formula, space group, theory, fractional change in magnetic moment per fractional change in volume
CrW3Si2, P4/mmm, ML-r2SCAN, 7.5